Neural-network predictions for materials that may not exist (not first-principles results):

Compound; Symmetry; Case; Functional; Remark; Result
amorphous Fe45Si29Mo14Ti12 oxide; -; -; ML-r2SCAN with HSE06's shift; "a learned potential made the glass; this method failed a lab check"; estimated optical band gap E_g from the Tauc plot 4.1 eV
CuGa2/c-BN (001) Schottky junction; -; -; ML-r2SCAN with HSE06 band edges; this method failed a lab check; n-type barrier height 3.1 eV
SnPb2Au3Se9; C2/m; -; ML-HSE06; -; estimated band gap 0.0 eV
SrPdSi; P213; neutral Pd vacancy, Pd-rich; ML-r2SCAN; -; E_f 2.7 eV